Machine-learning estimates, not calculations

{"compound": "KMgH3(100) [Pm-3m] with a SrO(100) [Fm-3m] overlayer", "method": "surrogate r2SCAN+rVV10", "work of separation [J/m²]": 0.24}
{"compound": "Cu3TaS4(110) [P-43m] with a Mo2GaC(10-10) [P63/mmc] overlayer", "method": "surrogate r2SCAN+rVV10", "remark": "this method failed a lab check: work of separation", "work of separation [J/m²]": 0.99}
{"compound": "GdInO3(10-10) [P63cm] with a Na3OCl(100) [Pm-3m] overlayer", "method": "surrogate r2SCAN+rVV10", "work of separation [J/m²]": 2.06}
{"compound": "I4/mmm In(110) on Pm-3n V3Sb(110)", "method": "surrogate r2SCAN+rVV10", "work of separation [J/m²]": 3.29}
{"compound": "AlInAs2(001) [P-4m2] [zincblende (100)] with a Pt(100) [Fm-3m] overlayer", "method": "surrogate r2SCAN+rVV10", "remark": "this method failed a lab check: work of separation", "work of separation [J/m²]": 2.45}
{"compound": "Sr(111) on TaN(10−11) (ε-TaN structure)", "method": "surrogate r2SCAN+rVV10", "remark": "this method has passed no lab check, and failed one on pairs that react", "work of separation [J/m²]": 1.98}
{"compound": "InI(001) [Cmcm] with a Ta(100) [Im-3m] overlayer", "method": "surrogate r2SCAN+rVV10", "remark": "this method failed a lab check: work of separation", "work of separation [J/m²]": 1.55}
{"compound": "RuO2(100) [P42/mnm] with a TiIr3(110) [Pm-3m] overlayer", "method": "surrogate r2SCAN+rVV10", "work of separation [J/m²]": 3.42}
{"compound": "V2GaC(0001) [P63/mmc] with a RuAl(110) [Pm-3m] overlayer", "method": "surrogate r2SCAN+rVV10", "work of separation [J/m²]": 5.31}
{"compound": "Ta5B6(010) [Cmmm] with a Rh(111) [Fm-3m] overlayer", "method": "surrogate r2SCAN+rVV10", "work of separation [J/m²]": 6.65}
{"compound": "Ca4P2O(001) [I4/mmm] with a NbRuSb(100) [F-43m] overlayer", "method": "surrogate r2SCAN+rVV10", "work of separation [J/m²]": 1.7}
{"compound": "GaN(110) [F-43m] with a Nb3Sn(110) [Pm-3n] overlayer", "method": "surrogate r2SCAN+rVV10", "remark": "this method failed a lab check: work of separation", "work of separation [J/m²]": 3.62}